| compound | space group | functional | remark | highest zone-center phonon [cm-1] |
|---|---|---|---|---|
| Al4HfS8 | R3m | ML-HSEsol | without LO-TO splitting | 471 |